Estimated by a model fitted to DFT

According to ML-HSE06 hybrid DFT, the Co-As pair (Co_i–As_Si) in diamond cubic silicon has an E_bind (As_Si[+] + Co_i[0] -> (As_Si-Co_i)[+], > 0 is attractive) of -0.08 eV. According to ML-predicted HSE06 hybrid DFT, Na on Al's site next to a vacancy of N in wurtzite AlN (space group P63mc) has an E_bind (Na_Al[0] + V_N[+] -> (Na_Al-V_N)[+], > 0 is attractive) of 3.66 eV. At the surrogate HSE06 hybrid DFT level, the Y-Lu pair (Y_Zn–Lu_In) in monoclinic IGZO (space group P2/m) (alloy with ordered site occupancy) shows an E_bind (Lu_In[0] + Y_Zn[+] -> (Lu_In-Y_Zn)[+], > 0 is attractive) of 0.09 eV. At the estimated HSE06 hybrid DFT level, the Cl-Ba pair (Cl_i–Ba_Zr) in m-zirconia shows an E_bind (Ba_Zr[2-] + Cl_i[-] -> (Ba_Zr-Cl_i)[3-], > 0 is attractive) of 0.37 eV. According to surrogate HSE06 hybrid DFT, the Nb-C pair (Nb_Si–C_O) in α-quartz silica (space group P3_221) has an E_bind (neutral pair from neutral constituents, > 0 is attractive) of 2.28 eV. According to surrogate HSE06 hybrid DFT, S on O's site next to Se on O's site in HfZrO4 (space group Pc) (an ordered alloy) has an E_bind (S_O[4+] + Se_O[2+] -> (S_O-Se_O)[6+], > 0 is attractive) of 0.15 eV. At the ML-HSE06 hybrid DFT level, the Ti-Cu pair (Ti_Zn–Cu_Zn) in wurtzite zinc oxide shows an E_bind (Cu_Zn[0] + Ti_Zn[+] -> (Cu_Zn-Ti_Zn)[+], > 0 is attractive) of 0.6 eV. At the ML-HSE06 hybrid DFT level, the Lu-C pair (Lu_Hf–C_O) in ferroelectric orthorhombic hafnium oxide shows an E_bind (C_O[+] + Lu_Hf[-] -> (C_O-Lu_Hf)[0], > 0 is attractive) of 0.39 eV. At the ML-predicted HSE06 hybrid DFT level, the Sn-La pair (Sn_W–La_W) in 2H-tungsten disulfide (space group P6_3/mmc) shows an E_bind (La_W[-] + Sn_W[0] -> (La_W-Sn_W)[-], > 0 is attractive) of 0.81 eV. According to ML-HSE06 hybrid DFT, the Hf-B pair (Hf_Ga–B_Ga) in α-gallium nitride has an E_bind (neutral pair from neutral constituents, > 0 is attractive) of 0.16 eV. According to ML-predicted HSE06 hybrid DFT, As on P's site next to S on P's site in zinc-blende GaP (space group F-43m) has an E_bind (As_P[0] + S_P[+] -> (As_P-S_P)[+], > 0 is attractive) of -0.02 eV. According to ML-predicted HSE06 hybrid DFT, the Cr-F pair (Cr_i–F_O) in ceria (CeO2) has an E_bind (F_O[+] + Cr_i[3+] -> (F_O-Cr_i)[4+], > 0 is attractive) of -0.28 eV. At the ML-predicted HSE06 hybrid DFT level, the F-As pair (F_Ge–As_Ge) in germanium-I shows an E_bind (neutral pair from neutral constituents, > 0 is attractive) of 1.54 eV. According to ML-predicted HSE06 hybrid DFT, the vacancy-Ge pair (V_Si–Ge_C) in zinc-blende silicon carbide has an E_bind (Ge_C[+] + V_Si[0] -> (Ge_C-V_Si)[+], > 0 is attractive) of 3.19 eV. According to ML-predicted HSE06 hybrid DFT, the Mo-Cl pair (Mo_Al–Cl_O) in sapphire (alumina) has an E_bind (neutral pair from neutral constituents, > 0 is attractive) of 2.94 eV. According to estimated HSE06 hybrid DFT, the Sb-Fe pair (Sb_In–Fe_In) in CuAu-I ordered In0.5Ga0.5As (alloy with ordered site occupancy) has an E_bind (neutral pair from neutral constituents, > 0 is attractive) of 0.78 eV. At the surrogate HSE06 hybrid DFT level, Y on Cd's site next to Zn on Cd's site in zinc-blende CdTe (space group F-43m) shows an E_bind (neutral pair from neutral constituents, > 0 is attractive) of 0.06 eV. At the surrogate HSE06 hybrid DFT level, the Li-Ti pair (Li_i–Ti_Sc) in bixbyite scandium oxide shows an E_bind (Ti_Sc[0] + Li_i[+] -> (Ti_Sc-Li_i)[+], > 0 is attractive) of 0.26 eV. At the ML-HSE06 hybrid DFT level, the vacancy-Ba pair (V_Si–Ba_Si) in tetragonal zirconium silicate (space group I4_1/amd) shows an E_bind (Ba_Si[-] + V_Si[0] -> (Ba_Si-V_Si)[-], > 0 is attractive) of 2.73 eV. At the ML-predicted HSE06 hybrid DFT level, the H-In pair (H_i–In_Ge) in zinc-blende Si0.5Ge0.5 (space group F-43m) (alloy with ordered site occupancy) shows an E_bind (In_Ge[-] + H_i[+] -> (In_Ge-H_i)[0], > 0 is attractive) of 0.72 eV. At the estimated HSE06 hybrid DFT level, the Cl-Al pair (Cl_P–Al_In) in zinc-blende indium phosphide shows an E_bind (Al_In[0] + Cl_P[2+] -> (Al_In-Cl_P)[2+], > 0 is attractive) of 0.05 eV. At the ML-predicted HSE06 hybrid DFT level, the Mg-Lu pair (Mg_Cu–Lu_Cu) in cuprite cuprous oxide shows an E_bind (Fermi energy at the conduction band edge, > 0 is attractive) of 0.15 eV. According to surrogate HSE06 hybrid DFT, the N-N pair (N_O–N_O) in cassiterite (tin dioxide) has an E_bind (N_O[0] + N_O[2+] -> (N_O-N_O)[2+], > 0 is attractive) of 2.69 eV. At the ML-predicted HSE06 hybrid DFT level, the Pt-N pair (Pt_C–N_C) in cubic carbon (space group Fd-3m) shows an E_bind (neutral pair from neutral constituents, > 0 is attractive) of 3.79 eV.